{"compound": "K2Cu2GeSe4", "space_group": "P2/c", "method": "ML-r2SCAN", "remark": "without LO-TO splitting", "ω_max(Γ) [1/cm]": 286}
{"compound": "ZnAl2SnO6", "space_group": "Pccm", "method": "ML-r2SCAN+rVV10", "remark": "without LO-TO splitting", "ω_max(Γ) [1/cm]": 827}